Surrogate-model predictions

NiMnSb(110)/Ta2Se3(10-1) interface / ML-predicted r2SCAN+rVV10 / work of separation: 0.88 J/m²
WB(001)/CuPN2(101) interface / ML-predicted r2SCAN+rVV10 (remark: this method failed a lab check: work of separation) / work of separation: 2.51 J/m²
Fm-3m Au(111) on P63/mmc Tl(0001) / ML-predicted r2SCAN+rVV10 / work of separation: 1.54 J/m²
P42/mnm RuO2(110) on Pa-3 PdSb2(100) / ML-predicted r2SCAN+rVV10 / work of separation: 1.59 J/m²